# Output of a DFT surrogate for real and hypothetical materials (not calculations)

Q: What does ML-DFT (r2SCAN) give for Zr2ON2 (space group Fddd)?
A: The estimated bandgap energy is 1.75 eV.

Q: What does ML-r²SCAN+rVV10 with HSE06 band edges give for the Pd<sub>7</sub>Se<sub>2</sub>(001)/Sb<sub>2</sub>TeSe<sub>2</sub>(0001) contact (remark: this method failed a lab check)?
A: The n-type Schottky barrier height is 0.06 eV.